Crystal, Space group, Theory, Δn(589 nm)
triclinic Rb6CuAgI8, "P-1, #2", ML-r2SCAN shifted to the HSE06 gap+SOC, 0.0223
GdTi3PO8, P-1, ML-r2SCAN shifted to the HSE06 gap, 0.252
orthorhombic Rb2KAgCl4, "Cmcm, #63", ML-r2SCAN+rVV10 shifted to the HSE06 gap, 0.0174
trigonal Zn6Cd2Ag18O17, "P-3, #147", ML-r2SCAN shifted to the HSE06 gap, 0.062
monoclinic S5Br2O18, "C2/c, #15", ML-r2SCAN+rVV10 shifted to the HSE06 gap, 0.26
triclinic C6H9Cl3S2O5Sn, "P-1, #2", ML-r2SCAN+rVV10 shifted to the HSE06 gap, 0.173
Zn4Nd2O7, P21, ML-r2SCAN shifted to the HSE06 gap, 0.0181
CoFeSc2GaO7, Pmma, ML-r2SCAN+U shifted to the HSE06 gap, 0.050